According to ML-r2SCAN with HSE06 band edges, Sc3CoC4/ZnSe(001) (remark: this method failed a lab check) has an n-SBH of 0.5 eV.

At the ML-r2SCAN with HSE06 band edges level, TaAl3/Si(110) (remark: this method failed a lab check) shows an n-SBH of 0.5 eV.